Within ML-r2SCAN+rVV10, Cs2SnI2Cl2 in I4/mmm is found to have an estimated direct-gap volume deformation potential a_V of 2.76 eV.

A neutral vacancy on the N sublattice (VN) in hexagonal YHf2N3 in P63/mmc, hexagonal was studied in ML-r2SCAN, where its ΔM_tot per vacancy equals -0.001 μB.

Within ML-r2SCAN, the (010) monoclinic Ag2ScRuO5 surface in P2/c, monoclinic is found to have an energy of occupied surface states above the valence band maximum of 0.193 eV.

orthorhombic BaAuScSe3 in Cmcm, orthorhombic was studied in ML-HSE06, where its estimated spin-orbit-corrected direct band-gap energy equals 1.69 eV.